According to ML-QSGW, RhBi2S4Cl (space group C2/m, no. 12) has a predicted energy gap of 1.79 eV.
At the ML-HSE06 level, Te2BiCr3O8 (space group R-3m, no. 166) shows a predicted energy gap of 1.40 eV.
According to ML-HSE06, C12H20Cl2N2OPt (space group P-1, no. 2) has a predicted energy gap of 4.10 eV.
According to ML-HSE06, KZr2(AsSe4)3 (space group Aem2) has a predicted energy gap of 1.85 eV.
According to ML-HSEsol, HgLi4Se3 (space group C2/m, no. 12) has a predicted energy gap of 2.54 eV.
According to ML-HSE06, Cu2TiC2 (space group P-3m1, no. 164) has a predicted energy gap of 0.00 eV.
According to ML-HSE06, C6H14ClNO3Zn (space group P-1, no. 2) has a predicted energy gap of 6.55 eV.
According to ML-HSE06, AlGa3Ba12Te2O24 (space group Cmmm, no. 65) has a predicted energy gap of 3.71 eV.
At the ML-GW (G0W0 from HSE06) level, In4La2BrClO8 (space group Pm, no. 6) shows a predicted energy gap of 3.69 eV.
At the ML-HSE06 level, GaIn4Y (space group F-43m, no. 216) shows a predicted energy gap of 0.00 eV.
At the ML-HSE06 level, FeV6Al5Sc6O30 (space group F222, no. 22) shows a predicted energy gap of 2.15 eV.
According to ML-HSE06, GeMo3 (space group C2/m, no. 12) has a predicted energy gap of 0.00 eV.
According to ML-HSE06, Dy3Zr14Al2SiN7 (space group P3m1) (remark: 4f levels left out) has a predicted energy gap of 0.00 eV.
At the ML model of an optimally tuned hybrid with spin-orbit coupling level, rubidium scandium double tungstate (RbScW2O8) (space group P31m, no. 157) shows a predicted energy gap of 6.90 eV.
According to ML-HSE06+D3, CdCu2SiTeSe3 (space group Cm, no. 8) has a predicted energy gap of 1.45 eV.
According to ML-HSE06, Li2FeP4O12 (space group P42/mbc) has a predicted energy gap of 4.52 eV.
At the ML-HSE06 with spin-orbit coupling level, Bi4Sc2O8Te (space group P4/mmm, no. 123) shows a predicted energy gap of 0.55 eV.
At the ML-HSE06 level, B2P2H10 (space group P1) shows a predicted energy gap of 6.59 eV.
At the ML-HSE06 level, Tm3As6Pd24Se3S2 (space group Imm2, no. 44) (remark: 4f levels left out) shows a predicted energy gap of 0.00 eV.
According to ML-HSE06, Ca3Co2H6P6O18 (space group P4mm, no. 99) has a predicted energy gap of 4.84 eV.
According to ML-HSE06, C12H24N3O12Tb (space group R3) (remark: 4f levels left out) has a predicted energy gap of 6.64 eV.
According to ML-HSE06+D3, Li2Rb3SiAs3 (space group C2/m, no. 12) has a predicted energy gap of 1.60 eV.
At the ML-HSE06 level, MgP2N4 (space group I-4, no. 82) shows a predicted energy gap of 5.49 eV.
At the ML-HSE06 level, InKO2 (space group Pbca, no. 61) shows a predicted energy gap of 3.23 eV.
According to ML-HSE06, BaSrMg2Si2 (space group P4mm) has a predicted energy gap of 0.00 eV.
According to ML-HSE06, MgAg7Zn2Sb2 (space group Cmmm) has a predicted energy gap of 0.00 eV.
At the ML-HSE06 level, C32H32N2O4S4 (space group P-1, no. 2) shows a predicted energy gap of 2.09 eV.
According to ML-HSE06, RbAu (space group Pm-3m) has a predicted energy gap of 0.61 eV.
According to ML-HSE06, Cs7Pb7O12B (space group R3, no. 146) has a predicted energy gap of 2.82 eV.
At the ML-HSE06 level, Sr2BiGaTe5 (space group Cmc21) shows a predicted energy gap of 1.17 eV.
According to ML-HSE06, PtInSr2N (space group P4/mmm, no. 123) has a predicted energy gap of 0.00 eV.
According to ML-DD-r2SCANH with spin-orbit coupling, ordered SnSe0.5S1.5 (space group R-3m, no. 166) has a predicted energy gap of 1.86 eV.